Rough figures, taken from calculations and perturbed at random

Be diffusing interstitially in 4H-SiC (doubly positive) was studied in approximate HSE06, where its E_mig within the (0 0 1) plane equals 2.09 eV.

Fe migration by the vacancy mechanism in Y2O3 [Ia-3] (bixbyite, on Y's site, paired with a vacancy of Y, charge -3, unpaired electrons: 5) was studied in approximate r2SCAN, where its migration energy (E_m) for three-dimensional transport equals 2.11 eV.

Within approximate r2SCAN, vanadium migration by the interstitial mechanism in Si3N4 [P63/m] (β-phase, charge +2, unpaired electrons: 3) is found to have a ΔE_m ([0 0 1] direction) of 0.55 eV.

Within approximate HSE06, Mg migration by the vacancy mechanism in BN [F-43m] (zinc-blende, on B's site, paired with a vacancy of B, charge -4) (remark: The guest and the vacancy have formal charges of one sign, so they may repel, and be kept together only by the definition) is found to have a migration energy (E_m) for three-dimensional transport of 3.23 eV.

Within approximate HSE06, Mg diffusing interstitially in ZnO (doubly positive) is found to have an E_mig within the (0 0 1) plane of 1.03 eV.